# ML estimates for real and hypothetical materials (not calculations)

ML-DFT-r2SCAN gives the (11-20) facet of Y3Ni2Rh3O12 (No. 148) a surface formation energy of 1.6 J/m2. ML-r²SCAN+rVV10 gives the Be(0001)/MgB2(10−11) (aluminium diboride structure) interface (remark: this method failed a lab check) a W_sep of 2.7 J/m2. ML-DFT-HSE06 predicts that the point defect Cl_O in Ge(SO3)2 (No. 14) (remark: further charges may be stable) has an E(0/+) - E_VBM of 2.6 eV. ML-DFT-r2SCAN gives V2CSe2 (No. 164) a Drude plasma energy ħΩ_p of 2.2 eV. ML-DFT-r2SCAN predicts that BeZnCd6S8 (No. 9) has a high-frequency dielectric constant ε_∞ (r2SCAN) of 5.5. ML-DFT-r2SCAN predicts that the (100) facet of AgHgPS4 (No. 33) (from the bulk band edges) has a valence band maximum below the vacuum level of 6.1 eV. ML-DFT-r2SCAN gives the (100) facet of NaBiSn2S4 (No. 42) a valence band maximum below the vacuum level of 4.6 eV. ML-r²SCAN+rVV10 with HSE06 band edges predicts that tetragonal SnF4(001) grown on cubic MgSe(100) has a VBO (SnF4 − MgSe) of -5.4 eV. ML-HSE06 + spin-orbit coupling predicts that the interface of AlAs0.5625Sb0.4375 with AlAs0.125Sb0.875, (001) orientation, at the in-plane lattice constant of InP (remark: this method failed a lab check) has a VBO (AlAs0.5625Sb0.4375 − AlAs0.125Sb0.875) of -0.4 eV. ML-DFT-r2SCAN gives amorphous Co-Nb-P alloy (14 at.% Nb and 7 at.% P, balance Co) (remark: a learned potential made the glass; the modulus is about 15% above a fully relaxed glass's) an elastic modulus (E) of 161 GPa. ML-DFT-r2SCAN gives the (111) facet of Nd4HfN5 (No. 12) a work function of 1.9 eV. ML-DFT-r2SCAN predicts that a Pt3In contact on c-BN(001) has an interface energy of 4.4 J/m2. ML-DFT-r2SCAN gives Al3Zn4Si2BiPb2S12 (No. 109) a low-frequency dielectric constant of 16. ML-DFT-r2SCAN gives the point defect V_Ti^0 in Ti8C2N3 (No. 12) (Ti-rich growth conditions) a ΔE_f of 3.8 eV. ML-DFT-r2SCAN predicts that Ti3Ni2Si (Fd-3m) has a bulk resistivity at room temperature of 215 μΩ cm. ML-r²SCAN with HSE06 band edges predicts that a SrVO3 contact on Ge(110) (remark: this method failed a lab check) has a Schottky barrier height for electrons of 0.5 eV.